Rough figures, taken from calculations and perturbed at random

{"compound": "TiC", "space_group": "Fm-3m", "system": "Ti-site Ru with an adjacent Ti vacancy, rock-salt", "method": "approximate r2SCAN", "remark": "The search reached its limit of time before it had tried every likely hop, so a lower path is likelier than usual; The C atoms round a vacancy of Ti can bond to each other in many ways, of which a search meets only some", "migration barrier (in all three dimensions) [eV]": 5.21}
{"compound": "Sc2O3", "space_group": "Ia-3", "system": "Ti migration by the interstitial mechanism, bixbyite, charge +4", "method": "approximate r2SCAN", "remark": "r2SCAN's barrier changed by -0.44 eV from the smaller supercell to the larger, so it may not be converged in the cell's size; In r2SCAN a form with the displaced host atom further from the guest, or the host further rearranged, lies up to 0.1 eV below the lowest compact form", "activation energy for migration (in all three dimensions) [eV]": 1.7}
{"compound": "GaAs", "system": "interstitial Ge in charge state 0, zinc-blende", "method": "approximate r2SCAN", "hopping barrier for long-range diffusion (in all three dimensions) [eV]": 0.7}
{"compound": "wurtzite AlN", "system": "diffusing Zr interstitials with charge +4", "method": "approximate r2SCAN", "remark": "In r2SCAN a form with the displaced host atom further from the guest, or the host further rearranged, lies up to 0.6 eV below the lowest compact form", "migration barrier (within the (0 0 1) plane) [eV]": 1.97}